According to ML-r2SCAN+rVV10, bismuth (0001)/monolayer germanium selenide has an energy per unit area to separate the interface into unrelaxed slabs of 0.4 J/m^2.
At the ML-r2SCAN+rVV10 with HSE06 band edges level, TiAl(101) on Li2SiO3(100) (lithium metasilicate structure) shows an n-type Schottky barrier of 2.4 eV.
At the ML-r2SCAN level, Sr3Ir in contact with a-ZrO2 (remark: a learned potential made the glass) shows a work per unit area to separate the interface without relaxation of 2.7 J/m^2.
At the ML-r2SCAN on a learned potential's paths level, vacancy-mediated ruthenium self-diffusion in Ga15As2RuO12 in P-1, triclinic (ion charge: 3, path: the easiest) shows an activation barrier for hopping of 3.0 eV.
At the ML-r2SCAN level, Mn4Rh2IrPt in I4/mmm, tetragonal shows a bulk elastic modulus of 187 GPa.
At the ML model of a dielectric-dependent hybrid with spin–orbit coupling level, β-Al0.25In0.25Ga1.5O3/β-Al1.25In0.5Ga0.25O3 grown on β-Ga2O3(010) (remark: this method failed a lab check) shows a valence band offset E_v(β-Al0.25In0.25Ga1.5O3) − E_v(β-Al1.25In0.5Ga0.25O3) of 0.2 eV.
According to ML-r2SCAN on a learned potential's paths, vacancy-mediated zirconium self-diffusion in Zr5Cu2Ge4Rh in P2_12_12, orthorhombic (path: the easiest) has an activation barrier for hopping of 2.2 eV.
According to ML-r2SCAN, Hf3TiZn2 in P4/mmm, tetragonal has an intraband plasma frequency of 2.6 eV.
According to ML-r2SCAN+U, NiGaRuO4 in Imma, orthorhombic has a formation enthalpy of -1.5 eV atom⁻¹.
According to ML-HSE06, a gadolinium dopant on a mercury site (GdHg) in HgCd3Te4 in P-4m2, tetragonal (remark: further charges may be stable; 4f levels left out) has a (+/0) charge transition level above the VBM of 1.1 eV.
According to ML-r2SCAN+rVV10, bilayer Cd(OH)2 (remark: this method failed a lab check) has a reversible work of separation per unit interface area of 0.55 J/m^2.
According to ML-r2SCAN, IrWO6 in R-3, rhombohedral has a predicted energy band gap of 0.0 eV.
At the ML-RPBE level, the (120) surface of Mg3CuAl4 in P1 shows a N adsorption energy (RPBE) of -0.9 eV.
At the ML-r2SCAN+rVV10 with HSE06 band edges level, interstitial P in Ca3Ga2P4 in C2/c (in the growth that favours it most) (remark: further charges may be stable) shows an energy of defect formation with the Fermi level at the gap centre of 1.1 eV.
According to ML-HSE06, KTbVBr6 in P312, trigonal (remark: 4f levels left out) has a predicted energy band gap of 4.0 eV.
According to ML-r2SCAN, the (01-1) face of LiMo3S4 in P-1, triclinic has a workfunction of 4.8 eV.
According to ML-r2SCAN with HSE06 band edges, a cobalt dopant on a germanium site (CoGe) in melilite-type Ba2ZnGe2O7 (Δμ at the growth limit of lowest defect ΔH_f) (remark: further charges may be stable) has an energy of defect formation with the Fermi level at the gap centre of 1.0 eV.
At the ML model of the study of adsorption in HSE06 (starting from r2SCAN's structures) level, the (110) surface of Cu7RhSi12 in P-4 shows an adsorption energy E_ads of OH calculated with the HSE06 hybrid functional of -0.9 eV.
At the ML-r2SCAN+rVV10 level, a-As43Te57 (remark: a learned potential made the glass) shows an energy of formation from the elements of 0.1 eV atom⁻¹.
At the ML-PBEsol level, Ti10Cd2PbW16 in P3m1, trigonal shows a formation enthalpy of 0.0 eV atom⁻¹.
According to ML-r2SCAN, GdFeSb2 in P4/nmm, tetragonal has a bulk elastic modulus of 70 GPa.
According to ML-r2SCAN+rVV10, Li3CuCl5 in Ibam, orthorhombic has a predicted energy band gap of 0.9 eV.
At the ML-r2SCAN level, Y3W in contact with a-HfO2 (remark: a learned potential made the glass; this method failed a lab check) shows an EWF of 3.3 eV.
At the ML-PBE0 level, CaZn2O3 in Immm, orthorhombic shows an ion-clamped dielectric constant of 3.9.
At the ML-r2SCAN level, the Ag_Y + Y_Ag antisite pair in Y6Cu2Ag in Immm, orthorhombic (charge: 0) shows an antisite pair formation energy (nearby sites) of 1.5 eV.
According to ML-r2SCAN, CuSr3Zr4O12 in Pm, monoclinic (remark: without LO-TO splitting) has a maximum zone-center phonon frequency (no LO-TO splitting) of 779 cm⁻¹.
At the ML-HSE06 level, H16C14S2O3 in Pca21 shows an ion-clamped dielectric constant of 2.8.
According to ML-r2SCAN+rVV10, Cu(111) on TiSi2(010) (C54 structure) (remark: this method failed a lab check) has an interfacial cleavage energy of 3.1 J/m^2.
At the ML-r2SCAN+rVV10 level, a-Hf0.7Zr0.13Al0.11Si0.06O1.415N0.354 (remark: a learned potential made the glass) shows an energy of formation from the elements of -3.2 eV atom⁻¹.
At the ML-r2SCAN level, amorphous SiO2/HfO2 with an oxide layer of 50% Ba and 50% La, at 10.9×10¹⁴ cations/cm² (remark: a learned potential made the glass; this method failed a lab check; the HfO2 is largely crystalline) shows a ΔV_th of -1.06 V.
At the ML model of a dielectric-dependent hybrid with spin–orbit coupling level, β-Ga0.75Al1.25O3/β-Ga0.5Al1.5O3 grown on β-Al0.75In0.25GaO3(001) (remark: this method failed a lab check) shows a conduction band offset E_c(β-Al1.5Ga0.5O3) − E_c(β-Al1.25Ga0.75O3) of 0.2 eV.
According to ML-r2SCAN, Sc9TiW5O25 in P2_1/c, monoclinic (remark: without LO-TO splitting) has a maximum zone-center phonon frequency (no LO-TO splitting) of 765 cm⁻¹.